To the reader: each result here is what a machine-learned model estimates the named functional would give, not a calculation or measurement. Some random noise has been added.

With estimated r2SCAN, the best-site segregation energy (interface minus semiconductor interior) for an extra Ni atom between lattice sites sitting between the Er3Si5 film and the Ge(001) surface (remark: an idealized interface) is -2.8 eV.
Turning to the P_Si substitutional defect at the boundary between SiGe(001) and a film of YGe (remark: an idealized interface), the estimated r2SCAN dopant segregation energy amounts to about -2.1 eV.
For the work of separation after relaxation of Sb(0001) in contact with B-ended aluminium diboride-type ZrB2(0001) across an interface containing 6.7 N atoms per square nanometre (remark: not checked against measurements), estimated r2SCAN yields 0.1 J/m2.
Checked the estimated r2SCAN interface segregation energy for Lu5Si3 (relaxed from COD 7222809) on Ge(001) with Al at an interstitial site at the interface (remark: an idealized interface) and got about -2.52 eV.
The estimated HSE06 number for the interstitial trapping energy (energy before capture minus energy after, neutral charge states throughout) of the Pt_i defect trapped by a vacant site bordered by four As in substitutional positions in germanium is 2.3 eV.
The neutral-pair binding energy (positive when the pair is more stable than its separate neutral parts) obtained with estimated HSE06 for one Mn atom in place of a host Mo atom immediately neighbouring one Ba atom in place of a host Mo atom in MoS2 (P63/mmc) is about 0.86 eV.
For Ru(0001)/MgO(110) (rock salt structure) with C impurities at 9.6e14 cm⁻² between film and substrate (remark: this method failed a lab check: a work of adhesion's change between two substrates), estimated r2SCAN+rVV10 gives the work of separation (relaxed separated slabs minus the joined interface, per unit area, with the impurity on its preferred side) as 2.0 J/m2.
In estimated r2SCAN, the minimum segregation energy (interface minus semiconductor interior, at the most favourable site) associated with Ru at an interstitial site in the interfacial region of Ag3Sn (relaxed from COD 9011118)/Si(001) (remark: an idealized interface) is about -1.3 eV.
We report the estimated r2SCAN+rVV10 relaxed film-substrate work of separation for TiSi-ended Ti5Si3(0001) (Mn5Si3 structure) covered first with Mn at an areal density of 3.5 nm^-2 and then with Sc(0001) (remark: this method has passed no lab check, and failed one on pairs that react) as about 3.3 J/m2.
Estimated neutral-interstitial binding energy for the AsV cluster in germanium with interstitial Li attached (estimated HSE06): 2.1 eV.
Our estimated HSE06 estimate of the association energy (energy released on pairing, with all species neutral) for substitutional B on the Si site and the Cu interstitial side by side in SiO2 is 6.3 eV.
Our estimated r2SCAN estimate of the bulk-to-interface transfer energy (dopant energy at the best interface site minus that in the semiconductor) for As at a site normally held by Si at the interface that Si(111) forms with Ti3Rh5 (remark: an idealized interface) is about -1.2 eV.
Using estimated r2SCAN+rVV10, we find that the interfacial work of separation (both surfaces relaxed, impurity retained by the one that binds it more strongly) for BaF2(111) (fluorite structure) covered first with F impurities at 1.1e15 cm⁻² and then with In(101) (remark: this method failed a lab check: a work of adhesion's change between two substrates) is about 0.8 J/m2.
For a system consisting of B at an interstitial site at the interface of Si(110) with an overlayer of NbIr (relaxed from COD 2310164) (remark: an idealized interface), the estimated r2SCAN interface segregation energy is about -3.0 eV.
Density functional theory with estimated HSE06 puts the binding energy (drop in energy from two distant neutral defects to one neutral pair) for a complex of substitutional Sr on the B site and Au substituting for B at nearest-neighbour separation in bulk hexagonal BN at 2.04 eV.
Estimated HSE06 | one Sc atom in an interstitial position paired with the Cu-on-Al substitution at nearest-neighbour distance in θ-Al2O3 (remark: all defects neutral) | binding energy | 9.16 eV
When a film of CoAl(110) on LiAlO2(100) (γ-LiAlO2 structure) with H at an areal density of 12.5 nm^-2 at the interface (remark: not checked against measurements) is treated with estimated r2SCAN, the relaxed work of separation (impurity left on the energetically preferred surface) is 0.2 J/m².
Based on estimated HSE06, the defect-defect binding energy for a defect pair in La2O3 with substitutional Se on the O site next to substitutional Zr on the La site (remark: all defects neutral) is estimated at about 0.17 eV.
